Estimated by a model fitted to DFT

Compound & Space group & System & Functional & Remark & Result \\
\hline
SiC & P63mc & As migration by the vacancy mechanism, 4H, on C's site, paired with a vacancy of C, charge -1 & estimated HSE06 & - & migration barrier 3.87 eV \\
HfO2 & Pca21 & Mg on Hf's site next to Te on O's site & surrogate HSE06 & shallow levels aren't counted & transition level (2+/4+) above Ev 1.54 eV \\